Surrogate-model predictions

ML-predicted HSE06 predicts that the Zr monovacancy directly beside the V_Zr defect in monoclinic ZrO2 (space group P21/c) has a binding energy for E_F pinned at the conduction band's bottom of -1.56 eV. estimated HSE06 gives Re substituting for Si and As substituting for Si side by side in zinc-blende SiGe (space group F-43m) (an ordered alloy) a binding energy (positive if they attract) (As_Si(+1) + Re_Si(-1) → As_Si–Re_Si(0)) of 0.38 eV. estimated HSE06 gives the Ga-on-Ge substitution directly beside Te at a site normally held by Ge in diamond-cubic Ge a pair binding energy for a Fermi level at the valence band's top of 0.83 eV. ML-r2SCAN predicts that substitutional O on the As sublattice diffusing with a As vacancy carrying total charge -2 in AlAs (space group F-43m) (zinc-blende) has a migration enthalpy of 2.82 eV. surrogate HSE06 gives a complex of Sc in place of one W atom and Sc substituting for W in bulk 2H-WSe2 (remark: shallow levels aren't counted) a thermodynamic -1/-2 level above the valence band of 1.07 eV. surrogate HSE06 gives the 1NN complex of C substituting for O with one Li atom in place of a host Mg atom in rock-salt MgO an equilibrium binding energy at the conduction band's bottom of -1.04 eV. surrogate HSE06 gives the Cd_Al substitutional defect paired with the Al monovacancy at nearest-neighbour distance in θ-Al2O3 (space group C2/m) a pair binding energy at total charge +2 of 0.36 eV. ML-estimated HSE06 gives the -1 state of interstitially diffusing As in WS2 (space group P63/mmc) (bulk 2H) a migration barrier of 0.9 eV. ML-predicted HSE06 predicts that W at a Ti site beside Si on the O site in anatase TiO2 (space group I41/amd) (remark: shallow levels aren't counted) has a (0/-1) level measured from the valence band maximum of 3.55 eV. estimated HSE06 predicts that a complex of Sb on the C site and Zn in place of one Si atom in 4H-SiC (space group P63mc) (remark: shallow levels aren't counted) has a transition level above valence band (0/-1) of 1.44 eV. estimated HSE06 gives Cd substituting for Hf and the Nb-on-Hf substitution side by side in m-HfO2 a charge-conserving binding energy for Cd_Hf(-2) + Nb_Hf(-1) → Cd_Hf–Nb_Hf(-3) of -0.31 eV. ML-predicted HSE06 predicts that mobile interstitial W in the +1 charge state in GaP (zinc-blende) has a diffusion barrier of 1.29 eV.